Estimates, from a fitted model

Each compound, then its ML-estimated hardness H [GPa]
ErMn2Ge2 is 4.09
V2HgS is 2.95
InGa2P3 is 6.7
Ia-3d Gd2.99Nd0.01Sc1.994Cr0.006Ga3O12 is 12.3
Zr2Ge is 9.5
Hf3Si3N2 is 12.3
CuGe is 3.81
Ti0.14Zr0.86C is 26.8